Approximate values from a learned model for possibly hypothetical materials (not first-principles results):

Calculations on YNbNiSi2 [C2/m] with ML-r²SCAN yield a modulus of hydrostatic compression of 146 GPa.

Calculations on ordered Ir2As0.8P0.2 [R-3m] with ML-r²SCAN yield a g(EF) of 0.344 per eV per atom.

Calculations on Ti2TeN [Cmcm] with ML-r²SCAN yield an ε2^inter(1.25 eV) of 22.6.

Calculations on YMo2Ge [P6_3/mmc] with ML-r²SCAN yield an elastic constant C12 of 111 GPa.

With ML-r2SCAN+rVV10, we obtain for Sr3SSe2 [P-3m1] a phonon free energy at 200 K of -3.0 meV/atom.

With ML-r²SCAN, we obtain for YGaS3 [R-3] a hole effective mass along the c axis of 1.01 m_e.

With ML-HSE06, we obtain for Mn2GeSeS2 [Cmc2_1] a birefringence of 0.234.

With ML-r2SCAN shifted to the HSE06 gap, we obtain for Na3Bi(BO3)2 [P2_1/c] a direct absorption coefficient at 589 nm of 0.0 per μm.

With ML-r2SCAN+U, we obtain for ZrTiNiO5 [P-1] a predicted lowest direct bandgap of 3.20 eV.

Calculations on F on O's site in BaAl2Ge2O8 [C2/c] (in the growth that favours it most) with ML-r2SCAN with HSE06 band edges (remark: further charges may be stable) yield a defect formation energy of the +1 charge state for EF at the valence band edge of -2.20 eV.

With ML-r²SCAN, we obtain for Ba10RuO11 [Immm] a wavenumber of the most intense infrared band of 159 1/cm.

With ML-r²SCAN, we obtain for Mn2Ir2Pd2GaAl [Amm2] a degree of spin polarisation at the Fermi energy of 5 %.

Calculations on Ra2GeSe4 [Ama2] with ML-r2SCAN+rVV10 yield an E_coh of 4.14 eV per atom.

With ML-r2SCAN+SOC, we obtain for CsSr4P3 [P4/mmm] a spin-splitting parameter α of the conduction band of 0.0000 eV Å.

With ML-r²SCAN, we obtain for Al5Te2As3Se [R-3m] (at 300 K) a κ-weighted median phonon relaxation time of 29.2 ps.

With ML-r²SCAN, we obtain for Li2PuF6 [Immm] a formation energy per atom including spin-orbit coupling of -3.56 eV per atom.